# Values estimated by a neural network for possibly hypothetical materials (not calculations)

We ran ML-r2SCAN+rVV10 with HSE06 band edges on an AlNbO₄(201̄)/orthorhombic BiVO₄(010) heterostructure and found that its valence-band edge of AlNbO₄ above that of BiVO₄ is 0.9 eV.
When P-3m1 Hf2N2S(0001) on R-3m SrCN2(01-12), fit 2 is calculated with ML-r2SCAN+rVV10 with HSE06 band edges, the valence-band edge of Hf₂N₂S above that of SrCN₂ is 1.1 eV.
We ran ML-r2SCAN+rVV10 with HSE06 band edges on a Ba₂ZnN₂(001)/ZnIn₂Se₄(100) heterostructure and found that its valence-band edge of Ba₂ZnN₂ above that of ZnIn₂Se₄ is 1.3 eV.
When Pnma LaYO3(001) on F-43m GaAs(100) is calculated with ML-r2SCAN+rVV10 with HSE06 band edges, the valence-band edge of LaYO₃ above that of GaAs is -2.9 eV.